Estimates, from a fitted model

For each compound: ML-estimated band gap energy [eV]; ML-estimated modulus of compression [GPa]; ML-estimated highest optical phonon frequency [cm⁻¹]; ML-estimated coefficient of linear thermal expansion [×10⁻⁶ K⁻¹]
Cd3SiO2(PO4)2 (P21/m) 5.05, 96, 1200, 7.7
Ce0.95Gd0.05O2 3.20, 205, 500, 11.3
FeCo2BSb2O10 2.30, 167, 1100, 8.1
BaCu2Sn0.1Ge0.9S4 2.45, 63, 400, 11.4
Tl2PtI6 1.24, 18.1, 180, 34.1
Mg0.66Zn0.34O 5.43, 158, 590, 11.4
Rb4SnHgTe5 1.38, 15.0, 190, 27.3
Tb1.83Ta15Ni4.8O27.2 0.69, 210, 720, 6.6
CdSi 0.70, 65, 320, 15.4
Mn0.95Cd0.05SnF6 4.43, 12.5, 600, 28.0
Ag2CdSiS4 2.72, 61, 530, 6.7
CsK3Er2Te5 1.93, 20.1, 170, 23.2
HgS3Se 2.07, 21.4, 420, 20.8
Rb3TeI7 1.51, 11.2, 160, 40.9
RbBaPS4 3.94, 21.2, 570, 22.6
ZnGa4As4S 1.62, 74, 340, 7.1
K2Se8Sn3Zn 1.99, 19.6, 270, 19.4
SnTe2S6 1.60, 23.9, 380, 15.9
Sb3N4.6Nb0.4 (Cc, no. 9) 1.71, 60, 850, 12.4
KEr2Na3Te5 1.85, 26.0, 180, 21.5
NaCr5Se8 0.78, 64, 300, 12.2
Na0.32K0.68Ag2PS4 (I-42m) 2.92, 44.5, 540, 16.2
ZrMgCr3O12 2.25, 46.5, 1000, 9.1
Ni0.994Bi0.006O 3.77, 189, 430, 11.0
TlZnCl3 4.52, 18.9, 290, 25.0
ZnO0.7S0.3 2.85, 114, 520, 6.1
NaV(SbSe3)2 0.91, 27.0, 300, 18.5
Sr0.9Ba0.1PtO3 1.63, 140, 640, 10.0
Na5SnSb2.94As0.06 0.66, 22.8, 210, 28.4
PtAs1.65P0.35 0.45, 214, 370, 7.5
LiTmTe2 1.87, 35.1, 210, 18.8
La0.81Y0.19H3 2.07, 68, 1600, 14.5